ML-hybrid DFT (HSE06) predicts that monoclinic MoSn15Ge8Si7Ca in Pc, #7 has a predicted band gap of 0.25 eV.

ML-hybrid DFT (HSE06) gives monoclinic NaLi3Th2Te6 in C2/m, #12 a predicted band gap of 2.01 eV.